CuAu(101) on LiAlO2(100) (γ-LiAlO2 structure)
functional: ML-r2SCAN+rVV10
remark: this method failed a lab check
interfacial work of separation: 0.5 J m-2

amorphous Ni43Y30Ta27 oxide
functional: ML-r2SCAN with HSE06's shift
remark: a learned potential made the glass; this method failed a lab check
estimated E_Tauc: 4.6 eV

Ga0.875Al0.125N/In0.1875Al0.0625Ga0.75N heterostructure on GaN(10−10)
functional: ML-HSE06 + spin-orbit coupling
remark: this method failed a lab check
valence band lineup (Al0.125Ga0.875N measured from In0.1875Al0.0625Ga0.75N): -0.2 eV

ScAs(100) on top of PbCl2(100), coincidence cell 3
functional: ML-r2SCAN+rVV10 with HSE06 band edges
remark: this method failed a lab check
n-SBH: 1.2 eV

SrIn2P2(0001)/HfO2(010) [Pbca] heterojunction
functional: ML-r2SCAN+rVV10 with HSE06 band edges
valence band lineup (SrIn2P2 measured from HfO2): 4.2 eV

WOBr4 [I4], Nb on W's site
functional: ML-DD-RSH-CAM
remark: further charges may be stable
(0/1-) acceptor level above the valence band: 1.0 eV

CuRhO2(10-14)/BiPO4(10-10) heterojunction
functional: ML-r2SCAN+rVV10 with HSE06 band edges
valence band lineup (CuRhO2 measured from BiPO4): 2.0 eV

InAu8Mn2 [C2/m], (40-1)-oriented surface
functional: ML-RPBE
OH adsorption energy using the revised PBE functional of Hammer, Hansen and Nørskov: 0.2 eV